Values estimated by a neural network for known or invented materials (not calculations)

With ML-DFT (r2SCAN), we obtain for the (001) facet of calcium ferrite-type strontium scandate a filled surface states above valence top of 0.26 eV.